Values estimated by a neural network for known or invented materials

Crystal  Space group  Method  Predicted E_gap [eV]
Ga23Si2As12Be11  #156  ML-DD-RSH-CAM with spin-orbit coupling  0.51
Cs2BaSiSe4  F-43m  ML-hybrid DFT (HSE06)  3.17
C13H11CuN3O5S  #1  ML-hybrid DFT (HSE06)  3.47
N8H8B2F4  #14  ML-hybrid DFT (HSE06)  5.56
BZn2P3  #36  ML-DD-r2SCANH with spin-orbit coupling  1.38
Cd2SnSe4  #74  ML-hybrid DFT (HSE06)  0.23
BaZnTi2N4  #152  ML-hybrid DFT (HSE06)  2.90
BaTa2V2O11  R-3m  ML-hybrid DFT (HSE06)  4.08
MgSr4O5  #166  ML-DD-r2SCANH with spin-orbit coupling  6.15
CuMg4O5  #12  ML-hybrid DFT (HSE06)  3.54
KMg4Ge2Br13  P-31m  ML-hybrid DFT (HSE06)  3.96
YGdMg2As2O2  #99  ML-hybrid DFT (HSE06)  1.91
Sr8CdGe7Cl8  #63  ML-hybrid DFT (HSE06)  0.05
Ag2MgSnS4  #121  ML-hybrid DFT (HSE06)  1.75
Sn3Cr12S20  #2  ML-hybrid DFT (HSE06)  0.37
C16H14  #15  ML-hybrid DFT (HSE06)  4.12
AgTe2PSe2  #19  ML-hybrid DFT (HSE06)  1.20
CsAg2VS4  #40  ML-DD-RSH-CAM with spin-orbit coupling  2.78
HgAl2SiS6  #1  ML-hybrid DFT (HSE06)  3.32
K3Al2Pd3  #63  ML-hybrid DFT (HSE06)  0.00
Sr4CSiB4O14  #1  ML-G0W0 with spin-orbit coupling  8.15
double perovskite Ba2EuNbO6  #225  ML-hybrid DFT (HSE06)  3.52
SbAs2O6F2  #4  ML-hybrid DFT (HSE06)  1.11
Sr2OsO3  #71  ML-hybrid DFT (HSE06)  0.35